Estimates, from a fitted model

Columns: ML-estimated fundamental gap [eV]; ML-estimated incompressibility [gigapascals]; ML-estimated static dielectric constant; ML-estimated elastic modulus [GPa]
Ca0.7Mg0.3CoP4O8 is 3.6 48.6 7.0 74
Cd0.76Zn0.24Te is 1.6 42.7 10 42.9
PbBiO2N is 1.2 83 75 113
Rb4HgBr6 is 3.7 12.6 6.6 15.4
GeP2S3I8 is 1.8 11.7 7.9 15.9
Bi2S2.7Te0.3 is 0.74 38.2 90 49.2
MgSc1.5Dy0.5Se4 (Fd-3m, cubic) is 2.2 64 14 61
Rb4Si3B6O17 is 7.3 66 5.8 110